Properties predicted by machine learning:

1. orthorhombic FeSm3C3 in Cmcm: ML-DFT-r2SCAN ρ(300 K) 116 μΩ cm
2. hexagonal GaGe2(10-11) slab in P6/mmm: ML-DFT-r2SCAN work function 4.4 eV
3. rhombohedral Sn3Sr2S8 in R-3m, for T = 300 K: ML-r2SCAN+rVV10 lattice contribution to thermal conductivity in the isotopically pure limit 5 W m⁻¹ K⁻¹
4. triclinic CaCoFeAs2O10(112) slab in P-1, from the bulk band edges: ML-r2SCAN+U valence band maximum below the vacuum level 7.8 eV
5. InSb in P63mc, In and Sb on each other's sites, charge: 0: ML-r2SCAN+rVV10 energy required to interchange two atoms on nearby lattice sites 1.8 eV
6. hexagonal ZrAl2S4 in P63/mmc: ML-r2SCAN+rVV10 K0 44 GPa
7. NaAc2TaO6 in P21/c: ML-GW (G0W0 from r2SCAN) estimated electronic band gap 6.5 eV
8. triclinic VW6O8 in P-1: ML-DFT-r2SCAN shear modulus μ 85 GPa
9. orthorhombic Na2GeTe3 in Cmc21, sodium vacancy defect: ML-r2SCAN with HSE06 band edges (remark: further charges may be stable) transition level ε(0/−) measured from the VBM 0.4 eV
10. orthorhombic YBe2B5O11 in Pna21: ML-DFT-r2SCAN electron band mass 2.7 m0
11. Sr5Cr5Te3Se2O30 in C2: ML-r2SCAN+U shear modulus μ 43 GPa
12. amorphous 80.2ZnO-12.8SnO2-4.3Al2O3-2.7B2O3 (mol%): ML-r2SCAN+rVV10 (remark: a learned potential made the glass) Young's modulus of elasticity 100 GPa
13. cubic Y12GeSi6 in Im-3: ML-DFT-r2SCAN estimated electronic band gap 0.0 eV
14. orthorhombic Al2YLuO6(111) slab in Ibca: ML-DFT-r2SCAN specific surface energy 1.3 J m⁻²
15. tetragonal Mn2Au(001) on a trigonal BaSb2O6(10-11) substrate, fit 2: ML-r2SCAN+rVV10 (remark: this method failed a lab check) work of interfacial separation 2.3 J m⁻²
16. body-centered cubic molybdenum, isolated Ge solute atom: ML-DFT-r2SCAN solution enthalpy referenced to the pure solute element 0.0 eV